Compound	Symmetry	System	Method	Remark	Result
Zn2HfTiN4	P3m1	-	ML-DFT-HSE06	-	estimated band gap 2.3 eV
amorphous Si58Hf27La15 oxide	-	-	ML-r2SCAN+rVV10	a learned potential made the glass	formation energy -3.3 eV/atom
Cu3RuGe4 (012) surface	P2_1/m	-	ML-RPBE	-	adsorption energy of H by RPBE -0.1 eV
Ca4Ta2O9	P21/c	Tm on Ca's site, in the growth that favours it most	ML-r2SCAN with HSE06 band edges	further charges may be stable	formation energy with Fermi level in mid gap -1.5 eV
In0.25Al0.75As/In0.375Al0.25Ga0.375As heterostructure, strained to GaSb (001)	-	-	ML-HSE06 with spin–orbit coupling	this method failed a lab check	hole barrier from the first layer into the second -0.2 eV
ZnSi6P2	I4_1/amd	antisite phosphorus on the zinc sublattice	ML-DFT-r2SCAN	further charges may be stable	transition level above valence band (+1/0) 0.7 eV
YCd2	P6_3/mmc	-	ML-DFT-r2SCAN	-	resistivity at 300 K 44 μΩ cm
HfTa3B8	P6/mmm	-	ML-DFT-r2SCAN	-	shear modulus 220 GPa
TiNbSb	I4/mmm	(110) surface	ML-DFT-r2SCAN	-	work function 4.0 eV
Hg8Sb8Te35Se5	P2/m	-	ML-DFT-r2SCAN	-	plasma frequency 1.2 eV
delafossite PtCoO2 (01-12)/hexagonal BN (0001)	-	-	ML-r2SCAN+rVV10 with HSE06 band edges	this method failed a lab check	electron barrier 3.5 eV
C10H9Br4N3Pt	P21/m	-	ML-r2SCAN+rVV10	-	hole mass 4 m_e
glassy SiHfON (30.2 at.% Si, 9 at.% Hf, 25.5 at.% O and 35.3 at.% N)	-	-	ML-r2SCAN with HSE06's shift	a learned potential made the glass; this method failed a lab check	estimated Tauc gap 4.0 eV
monolayer GeSe on Ag(110)	-	-	ML-r2SCAN+rVV10 with HSE06 band edges	this method failed a lab check	electron barrier 0.7 eV
AlSb (001) covered by Hf2Ga3	-	-	ML-DFT-r2SCAN	-	interface energy 1.0 J/m²
Sr2HgO3	Cmc21	-	ML-DFT-r2SCAN	-	static permittivity 10
bilayer MnS	-	-	ML-r2SCAN+rVV10	this method failed a lab check	work of separation 0.38 J/m²
glassy Ga–Si–Te–Se (9 at.% Ga, 17 at.% Si, 48 at.% Te and 26 at.% Se)	-	-	ML-DFT-HSE06	a learned potential made the glass	estimated gap without tail states 1.7 eV
PdIn4I6	P4/mnc	-	ML-HSEsol	-	estimated band gap 1.1 eV
TiO(AsO4)·H2O (101) surface	P2_12_12_1	from the bulk band edges	ML-DFT-r2SCAN	-	ionization potential 7.9 eV
glassy Ge–Sb–Se (9 at.% Ge, 24 at.% Sb and 67 at.% Se)	-	-	ML-r2SCAN+D3	a learned potential made the glass	formation energy -0.1 eV/atom
FrK4ZnP5N2	P2_1/c	-	ML-r2SCAN+rVV10	-	mean electron mass 1.2 electron masses
TbNi9In2	P4/mbm	-	ML-DFT-r2SCAN	-	shear modulus 69 GPa
MnNi9Hg2	P4/mmm	(001) surface	ML-DFT-r2SCAN	-	surface energy 1.1 J/m²